1. TlKGeTe5 (I4/mcm), interstitial hydrogen (H_i): ML-r2SCAN with HSE06 band edges (remark: further charges may be stable) ε(−/0) − Ev 0.40 eV
2. amorphous YLuO3 in contact with single-layer WS2: ML-r2SCAN with hybrid band edges (remark: a learned potential made the glass; this method failed a lab check) conduction band discontinuity ΔEc (positive if higher in YLuO3) 3.04 eV
3. amorphous Ga0.5Sn0.5O1.5N0.17 in contact with GaN: ML-r2SCAN with hybrid band edges (remark: a learned potential made the glass; this method failed a lab check) conduction band discontinuity ΔEc (positive if higher in Ga0.5Sn0.5O1.5N0.17) -0.69 eV
4. Immm CsS(101) on I4/mmm BaO2(001): ML-r2SCAN+rVV10 with HSE06 band edges valence band discontinuity ΔEv (positive if higher in CsS) 1.42 eV
5. Ac2PrYS6 (R-3c): ML-r2SCAN and r2SCAN+rVV10 ion-clamped dielectric constant 5.67
6. BeO(10-10)/InSe(0001) [P6_3/mmc] stack: ML-r2SCAN+rVV10 (remark: this method failed a lab check) ideal work of separation 0.31 J/m²
7. a-Si0.37Pb0.32Y0.22Ti0.09O1.57: ML-hybrid DFT (HSE06) (remark: a learned potential made the glass) estimated band gap including tail states 4.11 eV
8. Nb(110)/Na2O(111) interface: ML-r2SCAN+rVV10 with HSE06 band edges n-type barrier height 2.31 eV
9. Sc4CBi2N (P-3m1): ML-DFT (r2SCAN) estimated band-gap energy 0.00 eV
10. amorphous Si46B22Al21P11 oxide: ML-r2SCAN+rVV10 (remark: a learned potential made the glass) density ρ 2.22 g/cc
11. La4Cd3Tl (I4/mmm): ML-r2SCAN, from the Fermi surface average plasma frequency 2.84 eV
12. amorphous aluminum zirconium oxynitride (Al0.81Zr0.19O0.765N0.554): ML-DFT (r2SCAN) (remark: a learned potential made the glass) static dielectric constant 12.7
13. Pnnm NiSb2(110) on P-31m BaSb2O6(11-20): ML-r2SCAN+rVV10 with HSE06 band edges (remark: this method failed a lab check) n-type barrier height 1.23 eV
14. NbIr3 on Ge(001): ML-r2SCAN with HSE06 band edges (remark: this method failed a lab check) n-type barrier height 0.55 eV
15. V3Sn(111)/Cs2PtC2(10-10): ML-r2SCAN+rVV10 with HSE06 band edges (remark: this method failed a lab check) n-type barrier height 0.54 eV
16. AlZn2SiPSe4 (C222), neutral aluminum vacancy (V_Al), Al-rich: ML-DFT (r2SCAN) formation energy E_f 4.44 eV